These calculated values have been blurred a little, so none is exact.

For a vertical MgAl2S4/antimonene heterostructure of monolayers, the conduction band offset (top layer relative to the bottom layer) expected from approximate r²SCAN+rVV10 with HSE06 band edges is about 0.52 eV.
If you need the conduction band offset (top layer relative to the bottom layer) for PtSeTe on PtSSe, approximate r²SCAN+rVV10 with HSE06 band edges gives -0.2 eV.
Turning to a vertical CdI2/GaSe heterostructure of monolayers, the approximate r²SCAN+rVV10 with HSE06 band edges conduction band offset (top layer relative to the bottom layer) amounts to 0.01 eV.
Checked the approximate r²SCAN+rVV10 with HSE06 band edges conduction band offset (top layer relative to the bottom layer) for a vertical SnO/BiBrTe heterostructure of monolayers and got 2.29 eV.
We report the approximate r²SCAN+rVV10 with HSE06 band edges conduction band offset (top layer relative to the bottom layer) for a vertical W0.5Mo0.5S2/MoTe2 heterostructure of monolayers as -0.3 eV.
For a vertical PdS2/PtS2 heterostructure of monolayers, the conduction band offset (top layer relative to the bottom layer) at the approximate r²SCAN+rVV10 with HSE06 band edges level of theory is about 0.8 eV.
For In2Se3-oct on PbI2, the approximate r²SCAN+rVV10 with HSE06 band edges conduction band offset (top layer relative to the bottom layer) is about -1.0 eV.
For the conduction band offset (top layer relative to the bottom layer) of a vertical W0.5Mo0.5S2/ZrS2 heterostructure of monolayers, approximate r²SCAN+rVV10 with HSE06 band edges yields 1.1 eV.
Within approximate r²SCAN+rVV10 with HSE06 band edges, the conduction band offset (top layer relative to the bottom layer) for a vertical CdPSe3/PtSe2 heterostructure of monolayers comes to -0.47 eV.
Checked the approximate r²SCAN+rVV10 with HSE06 band edges conduction band offset (top layer relative to the bottom layer) for InOCl on LaOCl and got about -2.01 eV.
The approximate r²SCAN+rVV10 with HSE06 band edges number for the conduction band offset (top layer relative to the bottom layer) of PtSSe on PbFI is 0.25 eV.
The short answer is that the approximate r²SCAN+rVV10 with HSE06 band edges conduction band offset (top layer relative to the bottom layer) for a vertical MoSe2/Bi2Te3 heterostructure of monolayers is about 1.1 eV.
The table lists the approximate r²SCAN+rVV10 with HSE06 band edges conduction band offset (top layer relative to the bottom layer) for a vertical BiOCl/GeBi2Te4 heterostructure of monolayers as 0.04 eV.
According to approximate r²SCAN+rVV10 with HSE06 band edges, the conduction band offset (top layer relative to the bottom layer) for ZrSe2 on Mo0.75W0.25Se2 equals about -0.9 eV.
